According to ML-r2SCAN, BaMg2Fe (Cmcm) has a shear modulus of elasticity of 15.6 GPa.
According to ML-r2SCAN, the (001) facet of SrGe10Ga26O5 (I4/mmm) has a S adsorption energy (r2SCAN) of -0.80 eV.
At the ML-r2SCAN level, SrAcAl3S7 (P63mc) shows an optical dielectric constant of 4.54.
At the ML-r2SCAN+rVV10 level, K6OBr2Cl2 (C2/m) shows an electron effective mass m* of 0.48 mₑ.
According to ML-r2SCAN, CaAl4Zn6O13 (Cmc21) has an estimated bandgap of 2.93 eV.
According to ML-HSE06, the (0001) facet of Sb2Se2Te (R-3m) (from the bulk band edges) has an IP of 5.16 eV.
At the ML-HSE06 level, the (001) facet of BaBiAlS4 (C2/m) (from the bulk band edges) shows an IP of 5.63 eV.
According to ML-r2SCAN+rVV10 with HSE06 band edges, WSi2(001) [I4/mmm] on top of CeO2(111) [Fm-3m] (remark: this method failed a lab check) has an electron barrier height of 0.76 eV.
At the ML model of a dielectric-dependent hybrid + SOC level, BiAlO3/AgTaO3 on CaZr0.5Ge0.5O3(001) (remark: this method failed a lab check) shows a VBM of BiAlO3 relative to AgTaO3 of -0.07 eV.
According to ML-r2SCAN, Sr2Al3Ge (R-3m) has a free-carrier plasma frequency of 4.84 eV.
According to ML-r2SCAN with HSE06 band edges, RhPb2 on GaN(0001) (remark: this method failed a lab check) has an electron barrier height of 0.63 eV.
According to ML-HSE06, βII-Li3VO4 has an optical dielectric constant of 2.96.